Machine-learning estimates, not calculations

{"compound": "β-Si3N4", "system": "Sr occupying one Si site paired with Cr at an interstitial site at nearest-neighbour distance", "method": "ML-HSE06", "remark": "shallow levels aren't counted", "-1/-2 ionization level above the VBM [eV]": 4.86}
{"compound": "cubic CdTe", "system": "H_i defect and substitutional Re on the Cd site on neighbouring sites", "method": "ML-HSE06", "remark": "shallow levels aren't counted", "thermodynamic charge transition level (+2/+1) from the valence band [eV]": 0.8}
{"compound": "CuAu-type InGaAs2", "system": "Ba at a site normally held by In directly beside one La atom in place of a host Ga atom, an ordered alloy", "method": "ML-HSE06", "remark": "shallow levels aren't counted", "transition level above valence band (+1/0) [eV]": 0.13}
{"compound": "diamond", "system": "N at an interstitial site and the N_i defect side by side", "method": "ML-predicted HSE06", "remark": "shallow levels aren't counted", "ε(+2/+1) referenced to the valence band edge [eV]": 0.01}
{"compound": "monoclinic HfO2", "system": "niobium atom occupying a hafnium site paired with interstitial lithium", "method": "ML-HSE06", "remark": "shallow levels aren't counted", "ε(+2/+1) above the valence band maximum [eV]": 3.48}
{"compound": "quartz (SiO2)", "space_group": "P3221", "system": "Cu_i-K_i complex", "method": "ML-HSE06", "remark": "shallow levels aren't counted", "location of ε(0/-2) above the valence band edge [eV]": 7.54}
{"compound": "wurtzite GaN", "space_group": "P63mc", "system": "Al substituting for Ga paired with Cl at a N site", "method": "ML-HSE06", "remark": "shallow levels aren't counted", "position of the +2/0 level above the VBM [eV]": 2.97}
{"compound": "HfZrO4", "space_group": "Pc", "system": "As replacing a Zr atom next to Y on the Hf site, an ordered alloy", "method": "ML-predicted HSE06", "remark": "shallow levels aren't counted", "location of ε(-2/-4) above the valence band edge [eV]": 4.88}
{"compound": "4H-SiC", "space_group": "P63mc", "system": "nearest-neighbor pair of an extra, interstitial N atom and Sc substituting for Si", "method": "ML-predicted HSE06", "remark": "shallow levels aren't counted", "energy of the -1/-2 transition above the valence band top [eV]": 2.47}
{"compound": "diamond-cubic Ge", "system": "Cr interstitial beside a B atom occupying a Ge site", "method": "ML-estimated HSE06", "remark": "shallow levels aren't counted", "transition level above valence band (+1/0) [eV]": 0.31}
{"compound": "β-Ga2O3", "system": "Cu_Ga-Sc_Ga complex", "method": "estimated HSE06", "remark": "shallow levels aren't counted", "0/-1 thermodynamic level (from VBM) [eV]": 1.73}
{"compound": "α-Al2O3", "system": "extra Fe atom between lattice sites next to a single W atom replacing Al", "method": "ML-HSE06", "remark": "shallow levels aren't counted", "transition level above valence band (+3/+2) [eV]": 2.86}
{"compound": "bixbyite In2O3", "space_group": "Ia-3", "system": "F interstitial and the N interstitial on neighbouring sites", "method": "ML-predicted HSE06", "remark": "shallow levels aren't counted", "transition level for +1/0 relative to the VBM [eV]": 1.68}
{"compound": "zinc-blende ZnTe", "system": "C at a site normally held by Te with substitutional Sn on the Zn site as its nearest neighbour", "method": "ML-HSE06", "remark": "shallow levels aren't counted", "thermodynamic 0/-2 level above the valence band [eV]": 1.61}
{"compound": "wurtzite AlN", "system": "substitutional selenium on the nitrogen sublattice next to a potassium interstitial", "method": "estimated HSE06", "remark": "shallow levels aren't counted", "+2/+1 level relative to the VBM [eV]": 4.62}
{"compound": "monoclinic ZrO2", "space_group": "P21/c", "system": "Ba on Zr's site next to Ca on Zr's site", "method": "surrogate HSE06", "remark": "shallow levels aren't counted", "(0/-2) level measured from the valence band maximum [eV]": 1.53}
{"compound": "A-type La2O3", "system": "nearest-neighbour pair of the Al_La substitutional defect and an extra Ni atom between lattice sites", "method": "ML-predicted HSE06", "remark": "shallow levels aren't counted", "transition level above valence band (0/-1) [eV]": 4.83}
{"compound": "rutile SnO2", "system": "N_O-Te_O complex", "method": "ML-predicted HSE06", "remark": "shallow levels aren't counted", "transition level above valence band (+3/+2) [eV]": 1.18}
{"compound": "hexagonal BN", "system": "single N atom replacing B as a nearest neighbour of a single Ti atom replacing B", "method": "ML-predicted HSE06", "remark": "shallow levels aren't counted", "ε(+1/0) referenced to the valence band edge [eV]": 2.71}
{"compound": "zinc-blende GaSb", "system": "substitutional Mo on the Ga site with N on the Sb sublattice as its nearest neighbour", "method": "surrogate HSE06", "remark": "shallow levels aren't counted", "transition level above valence band (+1/0) [eV]": 0.33}
{"compound": "zinc-blende ZnS", "system": "complex of Sb at a Zn site and a vacant Zn site", "method": "ML-estimated HSE06", "remark": "shallow levels aren't counted", "position of the +1/-1 level above the VBM [eV]": 0.62}
{"compound": "diamond cubic Si", "system": "extra, interstitial Cl atom next to an extra, interstitial F atom", "method": "surrogate HSE06", "remark": "shallow levels aren't counted", "(+2/0) level measured from the valence band maximum [eV]": 0.22}